Q: What does ML-r²SCAN+rVV10 give for MgBe2Se3 (Fdd2)?
A: The mean κ_lat at room temperature with no phonon–isotope scattering (r2SCAN phonon BTE) is 18.3 W/(m·K).

Q: What does ML-DFT (r2SCAN) give for lanthanum gallate (LaGaO3) (R-3c) (temperature: 300)?
A: The mean κ_lat at room temperature with no phonon–isotope scattering (r2SCAN phonon BTE) is 3.6 W/(m·K).

Q: What does ML-r²SCAN+U give for Sr2LaAlGe2O9 (Pc) (300 K)?
A: The isotopically pure lattice thermal conductivity is 1.72 W/(m·K).

Q: What does ML-DFT (r2SCAN) give for CaMg2(NbO4)2 (P-3) (300 K)?
A: The isotopically pure lattice thermal conductivity is 4.6 W/(m·K).

Q: What does ML-DFT (r2SCAN) give for Sr3Ge6O12N2 (P-3) (300 K)?
A: The isotopically pure lattice thermal conductivity is 1.16 W/(m·K).

Task: estimate the ML-DFT (r2SCAN) result for LiNbTeO6 (P-31c) (temperature: 300).
Answer: mean κ_lat at room temperature with no phonon–isotope scattering (r2SCAN phonon BTE) 3.6 W/(m·K)

Task: estimate the ML-r²SCAN+rVV10 result for GaGeCO6 (P-1) (temperature: 300).
Answer: mean κ_lat at room temperature with no phonon–isotope scattering (r2SCAN phonon BTE) 6.7 W/(m·K)

Task: estimate the ML-DFT (r2SCAN) result for KLiSn2Te3 (Cc) (temperature: 300).
Answer: mean κ_lat at room temperature with no phonon–isotope scattering (r2SCAN phonon BTE) 0.38 W/(m·K)

Q: What does ML-DFT (r2SCAN) give for Sr2CdAlO4F (Fmmm)?
A: The mean κ_lat at room temperature with no phonon–isotope scattering (r2SCAN phonon BTE) is 1.89 W/(m·K).

Q: What does ML-r²SCAN+U give for KBaSnNbO6 (F-43m) (300 K)?
A: The isotopically pure lattice thermal conductivity is 9.7 W/(m·K).

Q: What does ML-DFT (r2SCAN) give for pyrochlore neodymium dititanate (temperature: 300)?
A: The mean κ_lat at room temperature with no phonon–isotope scattering (r2SCAN phonon BTE) is 1.80 W/(m·K).

Q: What does ML-DFT (r2SCAN) give for Al5C3P (P6_3/mmc)?
A: The mean κ_lat at room temperature with no phonon–isotope scattering (r2SCAN phonon BTE) is 11.2 W/(m·K).

Task: estimate the ML-r²SCAN+U result for Tl2RhF5 (P42mc) (at 300 K).
Answer: isotopically pure lattice thermal conductivity 0.56 W/(m·K)

Task: estimate the ML-r²SCAN+rVV10 result for BaAu2GeSe3S (P1) (at 300 K).
Answer: isotopically pure lattice thermal conductivity 0.89 W/(m·K)

Q: What does ML-DFT (r2SCAN) give for RhRuF6 (R-3) (300 K)?
A: The isotopically pure lattice thermal conductivity is 20.5 W/(m·K).

Q: What does ML-DFT (r2SCAN) give for Be4ZnSi2Sn2Sb10 (P-1) (at 300 K)?
A: The isotopically pure lattice thermal conductivity is 12.4 W/(m·K).

Q: What does ML-r²SCAN+U give for HfMoO4 (P4/nbm) (300 K)?
A: The isotopically pure lattice thermal conductivity is 10.5 W/(m·K).

Q: What does ML-r²SCAN+rVV10 give for Sr2Mg2As2O (I4/mmm) (300 K)?
A: The isotopically pure lattice thermal conductivity is 6.5 W/(m·K).

Task: estimate the ML-r²SCAN+rVV10 result for Ba8AlIn2Sb9 (P2).
Answer: mean κ_lat at room temperature with no phonon–isotope scattering (r2SCAN phonon BTE) 0.87 W/(m·K)

Q: What does ML-r²SCAN+U give for Sr5MnO6 (C2/m) (300 K)?
A: The isotopically pure lattice thermal conductivity is 2.09 W/(m·K).

Task: estimate the ML-r²SCAN+rVV10 result for Sr3Pu2O7 (P4/mcc).
Answer: mean κ_lat at room temperature with no phonon–isotope scattering (r2SCAN phonon BTE) 2.64 W/(m·K)

Task: estimate the ML-DFT (r2SCAN) result for Sr7Ca14Cd7B2Se31 (Cmc2_1) (temperature: 300).
Answer: mean κ_lat at room temperature with no phonon–isotope scattering (r2SCAN phonon BTE) 0.94 W/(m·K)

Task: estimate the ML-DFT (r2SCAN) result for Si7As5 (P2/m).
Answer: mean κ_lat at room temperature with no phonon–isotope scattering (r2SCAN phonon BTE) 23.8 W/(m·K)

Q: What does ML-r²SCAN+U give for Li2MnO3 (C2/m) (300 K)?
A: The isotopically pure lattice thermal conductivity is 10.0 W/(m·K).